Estimates, from a fitted model

ML-estimated volume per atom [Å³]:
Rb15Tl4 70
CaV2Mg2O8 11.9
PtMgNd<sub>2</sub>O<sub>6</sub> 12.1
EuSiRh<sub>3</sub> 16.1
AuLaS<sub>3</sub> 23
Zr<sub>0.15</sub>Hf<sub>0.85</sub>O<sub>2</sub> 11.4
Ca2Si0.95Pb0.05O4 13.0
Bi<sub>6</sub>Na<sub>2</sub>Br<sub>3</sub>Se<sub>6</sub>F<sub>5</sub> 24